Estimates, from a fitted model

compound | ML-estimated band gap [eV]
AgSrBrO | 2.78
SbS0.9O0.1I | 1.88
PtGe0.6Sn0.4Se4 | 1.08
Ba5In4Te4S5.6O1.4 | 2.06
Ga0.76Ag0.5Te3.24 | 0.84
RbCd4Y5Se12 | 2.04
EuCuSbS3 | 1.44
Ga0.6Sc0.4F3 | 8.83
KNdO2 | 5.07
CsSnCl0.82Br2.18 | 2.05
CdHg4SeTe4 | 0.21
PdSO3 | 2.60
YAlP2 | 1.70
Ho2Se4SO14 | 5.06
Cl6Cs1.94HfK0.06 | 5.51
Cs0.15Li2.85PS4 | 3.69
Cs2NaMoF6 [Fm-3m] | 4.69
Rb0.8Cs0.2CdBr3 | 3.92
Na0.96Cu0.04CeP2Se6 | 1.85
BaZrSe3 | 1.08
Tm0.34In1.66Se3 | 1.54
TlTe3B | 0.94
K2TiBr6 | 1.76
AgHS | 2.61
Ca2FeSbO6 | 2.28
Rb0.95Cs0.05AuBr4 | 1.92
Cs3Sb0.03Bi1.97Cl9 | 3.12
Gd4GaBiS9 | 2.14
Sb1.94Ag0.06S3 | 1.66
BaMg1.8Be0.2Sb2 | 0.89
Cd0.01Ga0.99P0.99S0.01 | 2.27
KS6ScSe2 | 1.98